Estimated by a model fitted to DFT

When an IrO2(101)/FeNi3(100) junction is calculated with ML-r2SCAN+rVV10, the interfacial work of separation is 3.93 J/m^2. When P3221 SiO2(01-11) on P42/mnm SnO2(101) is calculated with ML-r2SCAN+rVV10, the interfacial work of separation is 1.71 J/m^2. When Pm-3m PrHg(111) on I4/mcm Ni2B(110) is calculated with ML-r2SCAN+rVV10, the interfacial work of separation is 3.13 J/m^2. We ran ML-r2SCAN+rVV10 on a Ba2ZrO4(001)/BaCu2Se2(100) junction and found that its interfacial work of separation is 1.24 J/m^2. We ran ML-r2SCAN+rVV10 on Cmcm ZrTe5(010) on P-3m1 CaMg2Bi2(0001) (remark: this method failed a lab check: work of separation) and found that its interfacial work of separation is 0.38 J/m^2. When a Na(100)/V3S(110) junction is calculated with ML-r2SCAN+rVV10, the interfacial work of separation is 0.95 J/m^2. When CuPd(110) on MgCO3(10−14) (calcite structure) is calculated with ML-r2SCAN+rVV10 (remark: this method failed a lab check: a work of adhesion's change between two substrates), the interfacial work of separation is 0.59 J/m^2. When I41md NbP(101) on P4bm Ba2TiSi2O8(110) is calculated with ML-r2SCAN+rVV10 (remark: this method failed a lab check: work of separation), the interfacial work of separation is 1.62 J/m^2. When Co(0001) on Ta-ended Ta2B(001) (CuAl2 structure) is calculated with ML-r2SCAN+rVV10 (remark: this method has passed no lab check, and failed one on pairs that react), the interfacial work of separation is 5.13 J/m^2. We ran ML-r2SCAN+rVV10 on a PbSe(100)/MgTe(10-10) junction and found that its interfacial work of separation is 0.42 J/m^2. We ran ML-r2SCAN+rVV10 on the TiAl(101)/Mo2B(101) (CuAl2 structure) interface (remark: this method has passed no lab check, and failed one on pairs that react) and found that its interfacial work of separation is 4.1 J/m^2. When the Sr(111)/Ca-terminated CaTiO3(010) (orthorhombic perovskite structure) interface is calculated with ML-r2SCAN+rVV10 (remark: this method failed a lab check: a work of adhesion's change between two substrates), the interfacial work of separation is 0.71 J/m^2. We ran ML-r2SCAN+rVV10 on a Cu3Al(001)/SrCaSi(001) junction (remark: this method failed a lab check: work of separation) and found that its interfacial work of separation is 1.97 J/m^2. We ran ML-r2SCAN+rVV10 on a CuInS2(103)/Ca3V2O8(11-2) junction and found that its interfacial work of separation is 1.16 J/m^2. When a NiSi(001)/Co2MnGa(110) junction is calculated with ML-r2SCAN+rVV10, the interfacial work of separation is 3.46 J/m^2. We ran ML-r2SCAN+rVV10 on a SrZnO2(100)/Li2O(111) junction and found that its interfacial work of separation is 0.86 J/m^2. We ran ML-r2SCAN+rVV10 on the Au(001)/BaF2(110) (fluorite structure) interface (remark: this method failed a lab check: a work of adhesion's change between two substrates) and found that its interfacial work of separation is 0.41 J/m^2. We ran ML-r2SCAN+rVV10 on Fm-3m Li3Sb(110) on Cmce KO(110) and found that its interfacial work of separation is 0.95 J/m^2. When a TaP(001)/K3AuO(110) junction is calculated with ML-r2SCAN+rVV10 (remark: this method failed a lab check: work of separation), the interfacial work of separation is 1.75 J/m^2. We ran ML-r2SCAN+rVV10 on Pnma Pt3Ge2(100) on Fm-3m Ca(111) and found that its interfacial work of separation is 3.2 J/m^2. When Pm-3m SrTl(110) on Fm-3m PbS(110) is calculated with ML-r2SCAN+rVV10 (remark: this method failed a lab check: work of separation), the interfacial work of separation is 1.24 J/m^2. We ran ML-r2SCAN+rVV10 on R-3m RbTmO2(10-14) on P-3m1 AgScSe2(10-10) and found that its interfacial work of separation is 0.62 J/m^2. When a FePt(001)/Pr2O2S(01-11) junction is calculated with ML-r2SCAN+rVV10 (remark: this method failed a lab check: work of separation), the interfacial work of separation is 1.89 J/m^2. When a Ta2Te3(20-1)/cubic CdS(110) junction is calculated with ML-r2SCAN+rVV10 (remark: this method failed a lab check: work of separation), the interfacial work of separation is 0.26 J/m^2. When an As2Te3(201)/TbN(100) junction is calculated with ML-r2SCAN+rVV10, the interfacial work of separation is 0.57 J/m^2. We ran ML-r2SCAN+rVV10 on a ThRh3(110)/Al(111) junction and found that its interfacial work of separation is 4.73 J/m^2. When an Au(111)/Bi2Se3O10(110) junction is calculated with ML-r2SCAN+rVV10 (remark: this method failed a lab check: work of separation), the interfacial work of separation is 0.43 J/m^2. When a Cu(100)/CaCrO4(110) junction is calculated with ML-r2SCAN+rVV10 (remark: this method failed a lab check: work of separation), the interfacial work of separation is 0.9 J/m^2. We ran ML-r2SCAN+rVV10 on a Na(100)/Nb(110) junction and found that its interfacial work of separation is 1.04 J/m^2. We ran ML-r2SCAN+rVV10 on a PrCd(100)/PtTe(0001) junction and found that its interfacial work of separation is 1.94 J/m^2. We ran ML-r2SCAN+rVV10 on a CuS2(110)/LiZnN(110) junction (remark: this method failed a lab check: work of separation) and found that its interfacial work of separation is 1.14 J/m^2. We ran ML-r2SCAN+rVV10 on a TaB2(0001)/NiSi(001) junction and found that its interfacial work of separation is 4.37 J/m^2.